Surrogate-model predictions

ML-estimated HSE06 predicts that a defect pair of substitutional boron on the silicon site and substitutional beryllium on the carbon site in 4H-silicon carbide has a binding energy of the complex for neutral defects (positive = bound) of 2.02 eV. ML-predicted HSE06 predicts that a defect pair of substitutional lanthanum on the hafnium site and nitrogen at an interstitial site in m-hafnium dioxide (remark: shallow levels aren't counted) has a (2+/+) thermodynamic transition level above the valence band edge of 1.24 eV. ML-estimated HSE06 gives a defect pair of fluorine at an interstitial site and sodium at an interstitial site in monoclinic zirconium oxide a binding energy of the complex for (F_i–Na_i)⁺ formed from F_i⁰ + Na_i⁺ (positive = bound) of 0.45 eV. ML-estimated r2SCAN predicts that oxygen-vacancy-assisted migration of oxygen-site phosphorus in corundum aluminium oxide [R-3c] (charge state +1) has a migration barrier of 2.61 eV.